# Surrogate-model predictions for materials that may not exist

compound; symmetry; case; theory; remark; result
interface between crystalline MoZrC₂ and a-Al₂O₃, with 2 O/nm² at the interface; -; -; ML-r2SCAN meta-GGA; "a learned potential made the glass; this method failed a lab check"; effective gate work function φ_m,eff 3.8 eV
FeSeI; P21/c; (100) surface; ML-r²SCAN+D4; -; valence band maximum below the vacuum level 5.9 eV
interface between Re₃Pb and a-SiO₂; -; -; ML-r2SCAN meta-GGA; a learned potential made the glass; work of separation W_sep without relaxation 0.1 J m⁻²
Sb₃Te₆PdAu₂; I4mm, tetragonal; -; ML-r²SCAN+rVV10; -; E_f -0.1 eV atom⁻¹
two-layer V₂ZrSe₄; -; -; ML-r²SCAN+rVV10; this method failed a lab check; separation work 0.33 J m⁻²
C₆H₂K₂N₂O₄; Pnma, orthorhombic; O vacancy defect (VO); ML-DD-RSH-CAM; further charges may be stable; E(+/0) - E_VBM 2.6 eV
AgTaO3/SrSn0.25Ti0.75O3 on SrTiO3(001); -; -; an ML model of a dielectric-dependent hybrid + spin-orbit coupling; this method failed a lab check; VBM of AgTaO₃ relative to SrSn₀.₂₅Ti₀.₇₅O₃ 0.6 eV
Fd3̄m Pd₁₃Te₃ (110) on Pmc2₁ AlGaN₂ (110) [wurtzite (10-10)], fit 2; -; -; ML-r²SCAN+rVV10; this method failed a lab check; interface separation energy 2.0 J m⁻²
CdMnSnO₅; P1̄, triclinic; -; ML-r²SCAN+U; -; electron band mass 1.7 m_e
amorphous ZrO2 on monolayer WS2; -; -; ML-r²SCAN with hybrid band edges; "a learned potential made the glass; this method failed a lab check"; conduction-band offset ΔE_c (ZrO₂ relative to WS₂) 1.4 eV
AlAs0.625P0.375/GaP on GaAs(001); -; -; ML-HSE06 + spin-orbit coupling; this method failed a lab check; VBM of AlAs₀.₆₂₅P₀.₃₇₅ relative to GaP -0.4 eV
KHgCdScPo₄; I4̄, tetragonal; -; ML-HSE06+D3; -; predicted bandgap 0.9 eV
amorphous 42.9In₂O₃·24.3GeO₂·22.9SnO₂·10ZnO; -; -; ML-r²SCAN+rVV10; a learned potential made the glass; E 105 GPa
CaGa7Zn5; Imm2; -; ML-r2SCAN meta-GGA; -; bulk modulus 69 GPa
Sc₄Cu₃As₂Pd₃Pt₃Se₁₄; Imma, orthorhombic; (1 0 1) face; ML-r2SCAN meta-GGA; -; electron work function 5.2 eV
Al2GeTe2; P21/m; -; ML-HSE06 hybrid DFT; -; ion-clamped dielectric constant 8
GaAl3N4; P-43m; Si on Ga's site; ML-HSE06 hybrid DFT; further charges may be stable; E(+/0) - E_VBM 4.6 eV
NbOF3; Pnma; (100) surface; ML-r²SCAN+rVV10; -; specific surface energy 0.3 J m⁻²
YCr2B6; Immm; neutral Cr vacancy, Cr-rich; ML-r2SCAN meta-GGA; -; formation energy 2.4 eV
IrGa contact to 3C-SiC (110); -; -; ML-r²SCAN with HSE06 band edges; this method failed a lab check; barrier height Φ_Bn 0.7 eV
Ba0.5Ca0.5TiO3/KTaO3 on K0.5Ag0.5NbO3(001); -; -; an ML model of a dielectric-dependent hybrid + spin-orbit coupling; this method failed a lab check; VBM of Ba₀.₅Ca₀.₅TiO₃ relative to KTaO₃ 0.4 eV
RbNd₂NbO₆; P2₁/c, monoclinic; (1 0 1) face; ML-r2SCAN meta-GGA; -; specific surface energy 0.7 J m⁻²
ordered Ta₀.₅Nb₀.₅Re; Fm3̄m, cubic; (1 1 0) face; ML-r2SCAN meta-GGA; -; specific surface energy 3.3 J m⁻²
Os (0001)–MoSi₂N₄ monolayer interface; -; -; ML-r²SCAN+rVV10 with HSE06 band edges; this method failed a lab check; barrier height Φ_Bn 1.0 eV